The numbers that follow are not calculations or measurements: all are machine-learned estimates of what the specified method would give. Some random noise has been added.

In the case of the Ru(0001)/tetragonal zirconia-type HfO₂(001) stack with F at 0.67 monolayer coverage between the layers (remark: this method failed a lab check: a work of adhesion's change between two substrates), the relaxed adhesion energy (work per area to split the interface, minimized over which surface keeps the impurity) from ML-r²SCAN+rVV10 is 1.61 J/m².
With exchange and correlation described by ML-r²SCAN, the best-site segregation energy for the Cr₃Ge (A15)/SiGe(001) interface with an interstitial Au atom (remark: an idealized interface) is about -2.8 eV.
ML-r²SCAN predicts the best-site segregation energy for Sn substituting for Si at the interface between Tm and SiGe(001) (remark: an idealized interface) to be -0.6 eV.
The ML-r²SCAN+rVV10 value of the work of separation (relaxed, with the impurity staying on whichever surface gives the lower energy) for Pt(111)/baddeleyite-type HfO₂(1̄11) with an amount of F equivalent to 0.23 ML between film and substrate (remark: this method failed a lab check: a work of adhesion's change between two substrates) is about 1.4 J/m².
Density functional theory with ML-HSE puts the Eb (energy released on pairing) for neutral defects for S at an interstitial site complexed with a substitutional Ga impurity (S_i–Ga_Ge) in diamond-cubic Ge (Fd-3m, No. 227) at 0.1 eV.
Note on a film of Au(111) on VSi₂(0001) with 13.2 Zr atoms per square nanometre at the interface (remark: not checked against measurements): work of separation (relaxed, with the impurity staying on whichever surface gives the lower energy) with ML-r²SCAN is 3.5 J/m².
The ML-HSE result for the pairing energy (neutral defects, positive means attraction) of Sb on Te's site next to interstitial Fe in zinc-blende CdTe (F-43m) is about 1.48 eV.
We consider the F–Ti complex (F(C)–Ti(i)) in cubic diamond (carbon), for which the ML-HSE pairing energy (neutral pair from neutral constituents, positive = bound) is 8.6 eV.
As for an interstitial S atom at the boundary between Si(111) and a film of ReSi (remark: an idealized interface), the segregation energy per dopant atom with ML-r²SCAN comes out at -2.1 eV.
For the binding energy (neutral defects, positive means attraction) of Bi on Zn's site next to Ni on Zn's site in ZnTe (F-43m), ML-HSE yields 1.11 eV.
If you need the film-substrate work of separation (including relaxation, with the impurity remaining on the surface where it is more stable) for a layer of Ta(110) on a substrate of NaCl(001) with 7.1e14 atoms/cm² of O sandwiched between them (remark: not checked against measurements), ML-r²SCAN gives 0.07 J/m².
Method: ML-r²SCAN; property: segregation energy (energy change on moving the dopant from inside the semiconductor to its most stable interface site); structure: an extra Fe atom between lattice sites at the interface of HfMo₂ (relaxed from COD 1522747) on Si(001) (remark: an idealized interface); value: -2.2 eV.
Entry for RuO₂(110) covered first with H at a coverage of 1/2 ML and then with Pd(111) (remark: not checked against measurements): ML-r²SCAN interfacial work of separation (both surfaces relaxed, impurity retained by the one that binds it more strongly) = about 0.72 J/m².
Question: For the defect in diamond-cubic germanium made by adding the Ag_i defect to a single As3V defect, what is the sequential binding energy (energy with which the preformed neutral cluster holds one further neutral interstitial) in ML-HSE? Answer: 3.1 eV.
